These calculated values have been blurred a little, so none is exact

| Crystal | Symmetry | Case | Functional | Remark | Result |
|---|---|---|---|---|---|
| CaF2 | Fm-3m | V_Ca-V_Ca pair | approximate HSE06 | the host may rearrange around v_Ca–v_Ca(0); the host may rearrange around v_Ca(0) | binding energy for v_Ca(0) + v_Ca(0) → v_Ca–v_Ca(0) 1.49 eV |
| HfZrO4 | Pc | complex of a single Sr atom replacing Hf and one Sr atom in place of a host Hf atom at nearest-neighbour separation, an ordered alloy | approximate HSE06 | - | pair binding energy at total charge -2 -0.02 eV |